Estimates for ideal, clean interfaces

{"compound": "P-6m2 WC(10-11) on P63/mmc BaNiO3(10-10)", "method": "estimated r2SCAN+rVV10", "remark": "this method failed a lab check: work of separation", "ideal work of separation [J m-2]": 1.98}
{"compound": "P6₃/mmc Tb(0001)/I4/mcm Ir₃Si(001)", "method": "estimated r2SCAN+rVV10", "ideal work of separation [J m-2]": 4.94}
{"compound": "Pm-3m TmAu(110)/Fm-3m BaO(100)", "method": "estimated r2SCAN+rVV10", "remark": "this method failed a lab check: work of separation", "ideal work of separation [J m-2]": 1.03}
{"compound": "P6/mmm ZrB₂(0001)/R3m MoS₂(0001)", "method": "estimated r2SCAN+rVV10", "remark": "this method failed a lab check: work of separation", "ideal work of separation [J m-2]": 2.91}
{"compound": "Pm-3m BaSnO3(110) on I4/mmm CaO2(001)", "method": "estimated r2SCAN+rVV10", "ideal work of separation [J m-2]": 0.79}
{"compound": "P6₃/mmc TaS₂(0001)/I-42d AgAlTe₂(110)", "method": "estimated r2SCAN+rVV10", "remark": "this method failed a lab check: work of separation", "ideal work of separation [J m-2]": 0.24}
{"compound": "P-42₁c Pd₄S(110)/P3₁21 Te(10-10)", "method": "estimated r2SCAN+rVV10", "remark": "this method failed a lab check: work of separation", "ideal work of separation [J m-2]": 2.21}
{"compound": "Fm-3m NaCl(100)/C2/c Bi₂Ti₄O₁₁(100)", "method": "estimated r2SCAN+rVV10", "ideal work of separation [J m-2]": 0.22}